Estimated by a model fitted to DFT

{"compound": "tungstenite (WS2)", "space_group": "#194", "system": "gallium–nickel complex (Ga_W–Ni_i)", "method": "ML-HSE06 hybrid DFT", "remark": "shallow levels aren't counted", "transition level below conduction band (-1/-2) [eV]": 0.58}
{"compound": "4H-SiC", "space_group": "#186", "system": "vacancy–lithium complex (V_C–Li_i)", "method": "surrogate HSE06 hybrid DFT", "remark": "shallow levels aren't counted", "transition level below conduction band (0/-1) [eV]": 1}
{"compound": "h-BN", "system": "fluorine–iron complex (F_i–Fe_i)", "method": "surrogate HSE06 hybrid DFT", "remark": "shallow levels aren't counted", "transition level below conduction band (0/-1) [eV]": 0.87}
{"compound": "ferroelectric orthorhombic HfO2", "system": "magnesium–tungsten complex (Mg_Hf–W_Hf)", "method": "ML-predicted HSE06 hybrid DFT", "remark": "shallow levels aren't counted", "transition level below conduction band (-5/-6) [eV]": 0.39}